Surrogate-model predictions

P on C's site next to interstitial K in 4H-SiC was studied in ML-HSE06, where its stabilization energy of the pair in P_C(+1) + K_i(+1) + 2 e⁻ → P_C–K_i(0) equals -0.02 eV. A complex of Te replacing a N atom and an extra, interstitial C atom in wurtzite GaN (P63mc) was studied in ML-predicted HSE06, where its binding energy of the 0 complex equals 0.81 eV. A Fe atom at an interstitial site next to a H atom at an interstitial site in wurtzite BeO was studied in ML-estimated HSE06, where its reaction energy gain for Fe_i(+2) + H_i(+1) → Fe_i–H_i(+3) equals -1.31 eV. Within surrogate HSE06, Sn occupying one Hf site as a nearest neighbour of an interstitial H atom in monoclinic HfO2 is found to have a binding energy when E_F lies at the conduction band's bottom of -0.14 eV. Be on Ga's site next to Fe on Ga's site in zinc-blende GaAs was studied in ML-predicted HSE06, where its binding energy (positive if they attract) (between neutral defects) equals 0.13 eV. Within estimated HSE06, a nitrogen vacancy beside magnesium replacing a boron atom in hexagonal BN is found to have a binding energy of the pair in charge state -1 of 3.5 eV. A complex of an interstitial Fe atom and an extra Cl atom between lattice sites at nearest-neighbour separation in silicon was studied in ML-predicted HSE06, where its association energy for Cl_i(0) + Fe_i(0) → Cl_i–Fe_i(0) equals 0.7 eV. Within ML-HSE06, Na substituting for In beside Lu at an In site in zinc-blende InP is found to have a binding energy with pair and constituents neutral of 0.13 eV. The 1NN complex of a single Ni interstitial with interstitial Ni in wurtzite ZnO was studied in estimated HSE06, where its fixed-charge binding energy (q = +3) equals -0.98 eV. The Te-on-O substitution paired with Nb on the Al sublattice at nearest-neighbour distance in α-Al2O3 was studied in surrogate HSE06, where its charge-neutral pair binding energy equals 0.79 eV. The As_O-F_i complex in α-quartz SiO2 was studied in ML-HSE06, where its binding energy (positive if they attract) (As_O(+1) + F_i(0) → As_O–F_i(+1)) equals 3.85 eV. The nearest-neighbour pair of Ca at a site normally held by Sn and one Hf atom in place of a host Sn atom in rutile SnO2 was studied in estimated HSE06, where its energy released by the reaction Ca_Sn(+1) + Hf_Sn(0) → Ca_Sn–Hf_Sn(+1) equals 0.65 eV. The Nb_Ca-Cu_i pair in fluorite CaF2 was studied in ML-HSE06, where its binding energy associated with Nb_Ca(0) + Cu_i(+1) → Nb_Ca–Cu_i(+1) equals 0.9 eV. Be on C's site next to interstitial Cu in diamond was studied in ML-HSE06, where its binding energy at E_F = the valence band's top equals 2.56 eV. Ge on Ga's site next to interstitial Cu in β-Ga2O3 was studied in ML-HSE06, where its binding energy of the 0 complex equals 0.73 eV. Within ML-estimated HSE06, the N_O-N_i complex in monoclinic ZrO2 (P21/c) is found to have a binding energy at E_F = mid-gap of 1.24 eV. Within ML-estimated HSE06, a Fe_Al substitution next to a Fe_Al substitution in wurtzite AlN is found to have a binding energy for Fe_Al(0) + Fe_Al(+1) → Fe_Al–Fe_Al(+1) of 0.12 eV. Mg occupying one Cu site and a single Ba atom replacing Cu side by side in cuprite Cu2O was studied in ML-HSE06, where its pair binding energy (Ba_Cu(+1) + Mg_Cu(+1) → Ba_Cu–Mg_Cu(+2)) equals -0.15 eV. The nearest-neighbour pair of Cl at an interstitial site and the Ga_Ge substitutional defect in rutile GeO2 was studied in surrogate HSE06, where its binding energy (positive if they attract) (Fermi level at mid-gap) equals 0.77 eV. Within surrogate HSE06, a nearest-neighbor pair of a Cu atom at an interstitial site and a Ga atom occupying a Si site in orthorhombic Si2N2O is found to have a neutral binding energy of 5.38 eV. Within ML-estimated HSE06, a complex of Ag replacing a Zn atom and C at a Se site in zinc-blende ZnSe (F-43m) is found to have a binding energy (positive if they attract) (Ag_Zn(-1) + C_Se(-1) → Ag_Zn–C_Se(-2)) of -0.08 eV. The Sr_In-V_Ga complex in CuAu-I ordered InGaAs2 (an ordered alloy) was studied in ML-estimated HSE06, where its complex binding energy for total charge -1 equals 0.49 eV.